Estimates for ideal, clean interfaces

{"compound": "film of R-3c Ni₃C(10-14) on P-6m2 LiPd(10-11)", "method": "ML-estimated r²SCAN+rVV10", "work of separation [J m-2]": 3}
{"compound": "Pm-3m YAg(111) on I4/mcm Zr2Ni(110)", "method": "ML-estimated r²SCAN+rVV10", "work of separation [J m-2]": 3.2}
{"compound": "film of Pm-3n Cr₃Si(100) on F-43m ScNiSb(100)", "method": "ML-estimated r²SCAN+rVV10", "remark": "this method failed a lab check: work of separation", "work of separation [J m-2]": 3.3}
{"compound": "film of Pnma SrSnO₃(101) on R-3m NaErS₂(10-14)", "method": "ML-estimated r²SCAN+rVV10", "work of separation [J m-2]": 1.7}
{"compound": "film of Pnma ZrGe(001) on P4/mmm TiAl(110)", "method": "ML-estimated r²SCAN+rVV10", "work of separation [J m-2]": 2.8}
{"compound": "Pmmn RuB2(001) on Fm-3m AgCl(100)", "method": "ML-estimated r²SCAN+rVV10", "remark": "this method failed a lab check: work of separation", "work of separation [J m-2]": 1.7}
{"compound": "film of Fm-3m Th(100) on F-43m GaP(100)", "method": "ML-estimated r²SCAN+rVV10", "remark": "this method failed a lab check: work of separation", "work of separation [J m-2]": 3.3}
{"compound": "film of Ibam Ba₂ZnAs₂(010) on C2/c LuNbO₄(110)", "method": "ML-estimated r²SCAN+rVV10", "work of separation [J m-2]": 1.1}